Properties predicted by machine learning for possibly hypothetical materials:

Formula  Functional  Remark  Schottky barrier Φ$_n$ [eV]
P63/mmc Ti2InN(0001) on I4/mcm TlInSe2(100)  ML-r²SCAN+rVV10 with HSE06 band edges  this method failed a lab check  0.12
C15 NdMg$_2$(111)/rhombohedral MgCN$_2$(01$\bar{1}$2)  ML-r²SCAN+rVV10 with HSE06 band edges  this method failed a lab check; 4f levels left out  1.49